The following values are all machine-learning estimates of the named functional's results, rather than calculations or measurements. Some random noise has been added.

Question: For a complex of the Te-on-O substitution and a single Se atom replacing O at nearest-neighbour separation in hexagonal La2O3, what is the pair binding strength (energy by which the neutral pair lies below its separate neutral constituents) in estimated HSE06? Answer: about -1.18 eV.
For the dopant segregation energy (best interface site relative to the semiconductor interior, negative if the interface is preferred) of an interface between Sc3Si5 (AlB2 type with ordered vacancies) and Ge(001) containing Zn on a host lattice site (remark: an idealized interface), estimated r2SCAN yields -1.25 eV.
Estimated HSE06 predicts the complex binding energy (sum of the two neutral formation energies minus that of the neutral pair) for the Te-on-O substitution and the Te_O substitutional defect in adjacent positions in the HfO2 (P21/c) lattice to be about 1.41 eV.
For the defect-defect binding energy of vanadium substituting for Ge and the Ge vacancy on neighbouring sites in SiGe (remark: all defects neutral), estimated HSE06 yields 2.66 eV.
Our estimated r2SCAN estimate of the segregation energy (negative when the best interface site is more stable than a site inside the semiconductor) for substitutional Bi on the Si site at the interface of amorphous Y0.6B0.4O1.5 on Si(001) (remark: an idealized interface; a learned potential made the glass) is about -0.5 eV.
With exchange and correlation described by estimated HSE06, the total cluster binding energy for a cluster of two Bi and two Se substituted next to a vacancy in Ge (Fd-3m) (remark: all defects neutral) is 7.9 eV.
